These calculated values have been blurred a little, so none is exact

approximate HSE06 hybrid DFT predicts that Hf replacing Al complexed with La replacing Al (HfAl–LaAl) in α-Al2O3 (remark: Hf_Al–La_Al(+3) may not be converged) has a (+2/+3) level's depth below the conduction band minimum of 7.87 eV.

approximate HSE06 hybrid DFT predicts that N on O's site in Si2N2O (Cmc21) has a (0/+1) level's depth below the conduction band minimum of 6.61 eV.

approximate HSE06 hybrid DFT gives substitutional Pt complexed with substitutional Sn (PtSi–SnSi) in diamond cubic Si a (+1/+2) level's depth below the conduction band minimum of 1.23 eV.